Surrogate-model predictions

| Crystal | Symmetry | Case | Functional | Result |
|---|---|---|---|---|
| Si | - | defect pair of a substitutional Al atom and a substitutional Au atom | surrogate DFT-HSE06 | pair binding energy (Al_Si^- + Au_Si^- → (Al_Si-Au_Si)^2-, > 0 is attractive) 0.31 eV |
| MgO | Fm-3m | Cu migration by the vacancy mechanism, rock-salt, on Mg's site, paired with a vacancy of Mg, charge -3 | ML-DFT-r2SCAN | migration barrier 1.83 eV |